# Predictions of a model fitted to DFT for real and hypothetical materials

the Ga (010)–B-terminated MgB2 (0001) interface was studied in ML-r²SCAN+rVV10 (remark: this method failed a lab check), where its work of adhesion (at most twice the metal's surface energy) equals 2.65 J/m².

trigonal La4As2I3 (P-3m1, #164) was studied in ML-r²SCAN+rVV10, where its magnetic moment equals 0.000 μB/atom.

Within ML-r²SCAN, arsenopyrite-type RuSbS (at 300 K) is found to have a median free path (heat carriers) of 148 nm.

Within ML-r²SCAN+rVV10, Sr2Pb(OH)6 (R-3) is found to have an electron mass (along c) of 1.07 m_e.